Surrogate-model predictions (not simulated directly).

Q: What does ML-r2SCAN meta-GGA give for KGe3TaO9 in P-6c2?
A: The hole effective mass is 4 m0.

Task: estimate the ML-r2SCAN meta-GGA result for Si₃BAs₅ in C2/m.
Answer: modulus of rigidity 24 GPa

Task: estimate the ML-r2SCAN meta-GGA result for Ti₄CN in P2/m.
Answer: plasma frequency ωp 3.4 eV

Task: estimate the ML-HSE06 hybrid DFT result for FrOH in Cmc21.
Answer: optical dielectric constant 2.8

Task: estimate the ML-r2SCAN meta-GGA result for the (111̄) facet of LaZn₃P₃ in P1.
Answer: surface energy γ 0.6 J m⁻²

Task: estimate the ML-r2SCAN meta-GGA result for Ca₃MoO₆ in Ia3̄.
Answer: average linear thermal expansion coefficient at 300 K 9 10⁻⁶/K

Task: estimate the ML-HSE06 + SOC result for the interface of In₀.₃₇₅Ga₀.₆₂₅As₀.₀₆₂₅Sb₀.₉₃₇₅ with GaSb, strained to In₀.₅Ga₀.₅Sb (001) (remark: this method failed a lab check).
Answer: CBO (GaSb − In₀.₃₇₅Ga₀.₆₂₅As₀.₀₆₂₅Sb₀.₉₃₇₅) 0.1 eV

Task: estimate the ML-r2SCAN meta-GGA result for K₃Sr₂RuO₆ in C2/m.
Answer: me* 12 m0

Task: estimate the ML-r2SCAN meta-GGA result for Ca in Cu at 700 K.
Answer: segregation free energy at grain boundaries (ΔF_seg) -1.3 eV

Task: estimate the ML-r²SCAN+rVV10 with HSE06 band edges result for Nb₂O₅ (100) with an Au (111) overlayer (remark: this method failed a lab check).
Answer: electron Schottky barrier 0.3 eV

Q: What does ML-r2SCAN meta-GGA give for a VRh₃/AlSb (110) Schottky junction?
A: The specific interfacial energy is 0.0 J m⁻².

Task: estimate the ML-r2SCAN meta-GGA result for a-SiO₂/(Sc,Po)Ox/a-HfO₂ (Sc:Po = 75:25 in the interlayer) (remark: a learned potential made the glass; this method failed a lab check; the HfO2 is largely crystalline).
Answer: threshold-voltage change (ΔVTH) -0.56 V